Estimated by a model fitted to DFT

Compound, Theory, Remark, Work of separation [J m⁻²]
SrMg(110) (Pm-3m) on a BaZrO3(110) (Pm-3m) substrate, ML-predicted r2SCAN+rVV10, this method failed a lab check: work of separation, 1.57
Hf5Si3(10-11) (P63/mcm) on a TbVO4(100) (I41/amd) substrate, ML-predicted r2SCAN+rVV10, this method failed a lab check: work of separation, 2.08
B-terminated MgB2(10−14) covered by Cr(110), ML-predicted r2SCAN+rVV10, "this method has passed no lab check, and failed one on pairs that react", 3.03
I4/mmm K2MgH4(001) on R-3m NaInS2(10-14), ML-predicted r2SCAN+rVV10, -, 0.53
Ru(0001) (P63/mmc) on a RbLaSe2(0001) (R-3m) substrate, ML-predicted r2SCAN+rVV10, this method failed a lab check: work of separation, 0.39
FeSe2(010) (Pnnm) on a MgTe(10-10) (P63mc) substrate, ML-predicted r2SCAN+rVV10, -, 0.68
Fm-3m ThGe(100) on P63/mmc SrIn2P2(0001), ML-predicted r2SCAN+rVV10, this method failed a lab check: work of separation, 1.57
Pmmn Ag3Sn(100) on P-3m1 La2O3(0001), ML-predicted r2SCAN+rVV10, this method failed a lab check: work of separation, 0.6
IrO2(110) (P42/mnm) on a TiAl(110) (P4/mmm) substrate, ML-predicted r2SCAN+rVV10, -, 4.72
P63/mmc C(0001) on I41md NbAs(001), ML-predicted r2SCAN+rVV10, -, 1.41
TiB2(10-11) (P6/mmm) on a NbIr(101) (P4/mmm) substrate, ML-predicted r2SCAN+rVV10, -, 4.35
PtGe2(010) (Pnnm) on a PaIr3(111) (Pm-3m) substrate, ML-predicted r2SCAN+rVV10, -, 3.02